ML estimates for possibly hypothetical materials (not calculations)

Q: What does ML-DFT-r2SCAN give for HfOs/aluminum nitride (10-10)?
A: The interfacial energy per unit area (γ_int) is 2.4 J/m2.

Q: What does ML-HSEsol give for Mg8Cd8Te3SeS12 in C2?
A: The predicted E_g is 2.5 eV.

Q: What does ML-r2SCAN+rVV10 give for amorphous Mo41Zr31Al28 oxide (remark: a learned potential made the glass)?
A: The ρ is 4.8 g/cm3.

Q: What does ML-HSE06 with spin–orbit coupling give for the interface of InxGa1−xAs (x = 0.3125) with InxAl1−xAs (x = 0.125), coherently strained to (001)-oriented Ge (remark: this method failed a lab check)?
A: The CBM of In0.125Al0.875As relative to In0.3125Ga0.6875As is 0.5 eV.